cubic IrHo in Pm-3m by ML-r2SCAN => resistivity at 300 K 6 μΩ cm
LaPd on an a-Al2O3 substrate, with 2 O/nm² at the interface by ML-r2SCAN (remark: a learned potential made the glass; this method failed a lab check) => effective work function 3.4 eV
amorphous indium-germanium-antimony-tellurium (15 at.% In, 33 at.% Ge, 26 at.% Sb and 26 at.% Te) by ML-r2SCAN+rVV10 (remark: a learned potential made the glass) => Young's modulus 38 GPa
LaOs2 on β-Ga2O3(-201) by ML-r2SCAN with HSE06 band edges (remark: this method failed a lab check) => electron barrier -0.1 eV